Read every value below as a machine-learned estimate of what the stated method would give, not as a calculation or measurement. Some random noise has been added.

The estimated r2SCAN data give the relaxed separation work for the interface between Ru(0001) and tugarinovite-type MoO2(-101) containing Mg at a coverage of 1/2 ML (remark: not checked against measurements) as 1.7 J/m².
In the estimated HSE06 description of a vacant As site in InGaAs2 (P-4m2) after capturing one vanadium atom in an interstitial position, the defect binding energy (pair and separate parts all uncharged, positive means bound) is 2.1 eV.
System: Pb(001) in contact with FeSi-type RhSi(110) across an interface containing Mg at 1.31 monolayer coverage (remark: this method has passed no lab check, and failed one on pairs that react); functional: estimated r2SCAN+rVV10; relaxed separation energy per unit area: 1.3 J/m2.
For reference, the estimated r2SCAN segregation energy for Se occupying one Si site at the interface of Si(001) with an overlayer of amorphous Ta0.9Nb0.1O2.5 (remark: an idealized interface; a learned potential made the glass) is about -1.1 eV.
The estimated r2SCAN best-site segregation energy (interface minus semiconductor interior) for As on the Ge sublattice at the interface between V3Ge and Ge(110) (remark: an idealized interface) is about -1.6 eV.
Density functional theory with estimated r2SCAN puts the separation energy per unit area (after relaxation, impurity kept on the side that minimizes the energy) for Bi(0001) on Sc-ended aluminium diboride-type ScB2(0001) with 9.9e14 H atoms per square centimetre between them (remark: not checked against measurements) at about 0.5 J/m2.
We report the estimated HSE06 attachment energy (one extra neutral interstitial joining a neutral cluster, positive if bound) for Hf at an interstitial site trapped by a single Te3V defect in Ge as about 1.7 eV.
For a system consisting of Nb at an interstitial site at the CuTe/Si(110) interface (remark: an idealized interface), the estimated r2SCAN interface segregation energy (referenced to the dopant inside the semiconductor, negative if the best interface site attracts it) is -2.7 eV.
For reference, the estimated HSE06 sequential binding energy (energy with which the preformed neutral cluster holds one further neutral interstitial) for the Mn_i defect added to the B2V cluster in Si (Fd-3m) is about 3.3 eV.
Checked the estimated HSE06 complex binding energy (sum of the two neutral formation energies minus that of the neutral pair) for a single Mn atom replacing Ge and Nb on the Ge sublattice side by side in SiGe (F-43m) and got 1.6 eV.
